Machine-learning estimates, not calculations

Q: What does estimated r2SCAN+rVV10 give for orthorhombic K2Se3(110) covered by fcc Pt(111) (remark: this method failed a lab check: work of separation)?
A: The work of separation per unit area is 1.64 J m⁻².

Task: estimate the estimated r2SCAN+rVV10 result for P63/mcm Sc5Ge3(0001) on P-6m2 ZrTe(11-20).
Answer: work of separation per unit area 2.13 J m⁻²

Task: estimate the estimated r2SCAN+rVV10 result for tetragonal Ni3P(110) covered by tetragonal WSi2(101).
Answer: work of separation per unit area 3.29 J m⁻²

Q: What does estimated r2SCAN+rVV10 give for P42/mnm IrO2(110) on I4/mmm TaNi2(112)?
A: The work of separation per unit area is 4.87 J m⁻².

Q: What does estimated r2SCAN+rVV10 give for chalcopyrite MgGeAs2(100) covered by trigonal CaMg2N2(0001)?
A: The work of separation per unit area is 1.04 J m⁻².

Task: estimate the estimated r2SCAN+rVV10 result for W(110) on KMgF3(110) (cubic perovskite structure) (remark: this method failed a lab check: a work of adhesion's change between two substrates).
Answer: interface separation energy 0.73 J m⁻²

Q: What does estimated r2SCAN+rVV10 give for rhombohedral RbNdS2(10-14) covered by β-Ag2MoO4(110)?
A: The work of separation per unit area is 1.01 J m⁻².

Task: estimate the estimated r2SCAN+rVV10 result for B2 TiTc(111) covered by cubic Cu3Au(111).
Answer: work of separation per unit area 3.6 J m⁻²